Neural-network predictions (not simulated directly).

compound & space group & case & theory & remark & result \\
\hline
Ca₄PbHf₃O₁₂ & P1̄, #2 & - & ML-HSE & - & formation energy -3.01 eV per atom \\
Ba0.5Sr0.5TiO3/Sr0.5Ca0.5Zr0.5Ti0.5O3 on NaTaO3(001) & - & - & an ML model of a dielectric-dependent hybrid + spin-orbit coupling & this method failed a lab check & electron barrier from the first layer into the second 0.83 eV \\
InP₀.₅₆₂₅As₀.₄₃₇₅–In₀.₂₅Al₀.₇₅As₀.₁₈₇₅Sb₀.₈₁₂₅ heterointerface (substrate: InP(001)) & - & - & ML-HSE06 + spin-orbit coupling & this method failed a lab check & electron barrier from the first layer into the second 0.81 eV \\
Ba₃Y₂O₆ (0 0 1) & I4/mmm, #139 & - & ML-r2SCAN+rVV10 & - & surface energy 0.79 J/m² \\
GeS monolayer in contact with Au(111) & - & - & ML-r2SCAN+rVV10 with HSE06 band edges & this method failed a lab check & electron barrier 1.27 eV \\
Ge₀.₃₁₂₅Si₀.₆₈₇₅–Ge₀.₆₈₇₅Si₀.₃₁₂₅ heterointerface (substrate: Si₀.₉₃₇₅Ge₀.₀₆₂₅(001)) & - & - & ML-HSE06 + spin-orbit coupling & this method failed a lab check & electron barrier from the first layer into the second 0.15 eV \\
KSrLaTeO₆ & F4̄3m, #216 & - & ML-r²SCAN & - & mean electron effective mass 0.53 electron masses \\
CaPdCu & Imma, #74 & - & ML-r2SCAN+rVV10 & - & formation energy -0.47 eV per atom \\
melt-quenched amorphous gallium-arsenic-tellurium (26 at.% Ga, 9 at.% As and 65 at.% Te) & - & - & ML-r2SCAN+D3 & a learned potential made the glass & formation energy -0.13 eV/atom \\
PrZnGa₄Ni₂Pt₄ & Pm, #6 & - & ML-r²SCAN & 4f levels left out & predicted band gap 0.00 eV \\
SrMgSi₄O₁₀ & P4/ncc, #130 & - & ML-r²SCAN & - & electronic permittivity by r2SCAN 2.47 \\
Pt(001)/NaTaO₃(010) (orthorhombic perovskite structure) interface & - & - & ML-r2SCAN+rVV10 with HSE06 band edges & - & electron barrier 1.13 eV \\
Nb₂VGaIr₂ & Cmmm, #65 & - & ML-r2SCAN+D4 & - & shear modulus 105 GPa \\
melt-quenched amorphous Hf-Ta-Al-La-O (cation ratio Hf:Ta:Al:La = 49:30:17:4) & - & - & ML-r²SCAN & a learned potential made the glass & static dielectric constant 17.4 \\
melilite-type Ca₂Al₂GeO₇ & - & at 300 kelvin & ML-r²SCAN & - & isotopically pure lattice thermal conductivity 2.02 W/(m K) \\
2L-NbS₂Br₂ (SG 12) & - & - & ML-r2SCAN+rVV10 & this method failed a lab check & work of separation 0.224 J/m² \\
Ta8Zn & I4/mmm & (110) surface & ML-RPBE & - & adsorption energy of N by RPBE -2.61 eV \\
melt-quenched amorphous germanium-arsenic-antimony-sulfur (36 at.% Ge, 9 at.% As, 43 at.% Sb and 12 at.% S) & - & - & ML-r2SCAN+rVV10 & a learned potential made the glass & density 5.41 g/cm³ \\
monolayer arsenene on Pb(111) & - & - & ML-r2SCAN+rVV10 with HSE06 band edges & this method failed a lab check & electron barrier 0.59 eV \\
melt-quenched amorphous HZO (Hf:Zr = 80:20) & - & - & ML-r2SCAN with HSE06's shift & a learned potential made the glass; this method failed a lab check & predicted Tauc gap 5.31 eV \\
Hg15H13ClN2O2Se & P-1 & - & ML-r2SCAN+rVV10 & - & formation energy -0.15 eV per atom \\
melt-quenched amorphous Si₂₅.₉Al₁₀.₆La₂.₇O₃₈.₉N₂₁.₉ & - & - & ML-r²SCAN & a learned potential made the glass & predicted gap with tail states 3.32 eV \\
Pb₀.₅Sr₀.₅HfO₃–KSbO₃ heterointerface (substrate: SrTiO₃(001)) & - & - & an ML model of a dielectric-dependent hybrid + spin-orbit coupling & this method failed a lab check & hole barrier from the first layer into the second 1.35 eV \\
ZnRaS₂ & Pna2₁, #33 & at 300 kelvin & ML-r²SCAN & - & isotopically pure lattice thermal conductivity 1.05 W/(m K) \\
melt-quenched amorphous Al-doped TiO₂ (20 cation % Al) & - & - & ML-r2SCAN+rVV10 & a learned potential made the glass & formation energy -3.29 eV/atom \\
melt-quenched amorphous germanium-antimony-tellurium-selenium (7 at.% Ge, 15 at.% Sb, 47 at.% Te and 31 at.% Se) & - & - & an ML model of a learned potential & - & density 5.31 g/cm³ \\
Mn₁₃H₇Cl₃O₂ & P1̄, #2 & - & ML-r2SCAN+rVV10 & - & mean electron effective mass 1.92 electron masses \\
Sr₄NH₅ & P3̄m1, #164 & - & ML-r2SCAN+rVV10 & - & shear modulus 23.9 GPa \\
melt-quenched amorphous hafnium-manganese-silicon (14 at.% Hf, 10 at.% Mn and 76 at.% Si, density 2.320 g/cm³) & - & - & ML-r2SCAN+rVV10 & a learned potential made the glass & Young's modulus 124 GPa \\
Ba₂NbF₈ & Cm, #8 & - & ML-r2SCAN and HSE06 & - & electronic permittivity 2.40 \\
In(110) on top of Pb₂ZrTiO₆(100) [perovskite (110)] & - & - & ML-r2SCAN+rVV10 with HSE06 band edges & this method failed a lab check & electron barrier 0.78 eV \\
ZnIn₂Te₃S & C2/m, #12 & - & ML-r2SCAN+rVV10 & - & hole mass 0.53 m_e \\